Machine-learning estimates.

When PtAu₂Sn₂Sb₂ (platinum gold tin antimonide) in C2/m is calculated with ML-DFT-r2SCAN, the reflectance at 650 nm is 67.4 %. We ran ML-r2SCANh, of the electrons alone, at long wavelengths on ScTaCo₂BiSb in I-4 and found that its refractive index n is 4.29. We ran ML-DFT-HSE06 on GeNb₃(PO₄)₆ in R3 and found that its refractive index anisotropy (Δn) is 0.099. When intermetallic Sr₂Pd₄Zn₃Ga in P-4m2 is calculated with ML-DFT-r2SCAN, the small-sphere absorption in water over the 700–1350 nm range is 4.28 μm²/μm³. We ran ML-DFT-r2SCAN on AsSe (arsenic monoselenide) in C2/m and found that its average volume per atom is 26.7 Å³/atom. When Cs₃V₆IO₁₆ in P6₃/mmc is calculated with ML-r2SCAN+rVV10, the elastic constant C13 is 15 GPa. When Y₂O₂(SO₃) in P2₁/c (temperature: 300 K) is calculated with ML-DFT-r2SCAN, the lattice thermal conductivity along the c axis is 2.73 W/(m·K). We ran ML-DFT-r2SCAN on V2N in P63mc and found that its figure of merit ρ_0λ is 12.7 ×10⁻¹⁶ Ω m².